These calculated values have been blurred a little, so none is exact.

The approximate HSE06 with spin–orbit coupling result for the valence band lineup (Hg0.5Mg0.5Se measured from In0.5625Al0.4375As0.5P0.1875Sb0.3125) of the Hg0.5Mg0.5Se–In0.5625Al0.4375As0.5P0.1875Sb0.3125 heterointerface on a (110) GaSb substrate is about -1.05 eV.
Result for Sn on Hf's site next to a vacancy of O in monoclinic HfO2 (P21/c), approximate HSE06 hybrid DFT level, binding energy E_b (E_F at the CBM, positive means attraction): 0.74 eV.
With the approximate r2SCAN (VASP, relaxed) functional, the energy change on segregation from the bulk for substitutional P on Ge site 6 (7 Ti, 1 Ge and 1 Si neighbors) in the amorphous Ti0.50(Si,Ge)0.50 contact film on Si0.5Ge0.5 (sample 4) works out to about -1.4 eV.
With approximate r2SCAN+rVV10 with HSE06 band edges, the valence band lineup (Cs2PtC2 measured from BeS) for P-3m1 Cs2PtC2(11-20) on F-43m BeS(110) is 1.6 eV.
For the relative energy of the most stable configuration found at 4.54 Å separation (q = +2, closest pair set to zero) of the F_N–In_Ga complex in hexagonal gallium nitride, approximate r2SCAN meta-GGA yields 0.30 eV.
The approximate r2SCAN+rVV10 with HSE06 band edges number for the conduction band lineup (InSe measured from Al2TiO5) of an InSe(0001) (P-6m2)/Al2TiO5(010) junction is -0.51 eV.
Our approximate r2SCAN meta-GGA estimate of the charge-state transition level (+/0) referenced to the VBM for the Li_Al–S_N complex in w-aluminum nitride is about 1.1 eV.
Question: For diffusion of interstitial Cr in tetragonal tin dioxide (P42/mnm, rutile, triply positive, unpaired electrons: 3) (remark: By the program's test, r2SCAN's top is a crossing of two electronic states, and not a smooth saddle), what is the 3D migration energy E_m (upper bound) in approximate r2SCAN meta-GGA? Answer: about 2.48 eV.
[approximate r2SCAN meta-GGA] The E_m (along [1 2 -1] and possibly other directions) for F migration by the vacancy mechanism in LiTaO3 (R3c, rhombohedral, on O's site, paired with a vacancy of O, charge +1) is 1.6 eV.
The table lists the approximate r2SCAN meta-GGA binding energy E_b (Sc_Hf′ + Ta_Hf• -> (Sc_Hf-Ta_Hf)×, positive means attraction) for Sc on Hf's site next to Ta on Hf's site in HfZrO4 (Pc, an ordered alloy) as 0.11 eV.
The approximate r2SCAN+rVV10 with HSE06 band edges value of the Φ_Bp for ErAuSn(110) covered by NbTe4(100) (remark: this method failed a lab check: a barrier's change between two metals on one substrate; 4f levels left out) is about -0.41 eV.
The predicted charge-state transition level (+/-) under the CBM for the Ge_Y–O_i complex in C-type yttrium oxide (remark: Ge_Y–O_i(-1) is lower with its parts further apart), using approximate HSE06 hybrid DFT, is 3.9 eV.
Within approximate HSE06 hybrid DFT, the binding energy E_b (neutral pair from neutral constituents, positive means attraction) for the Se_S–V_S complex in 2H-molybdenum disulfide (P63/mmc) comes to about -0.22 eV.
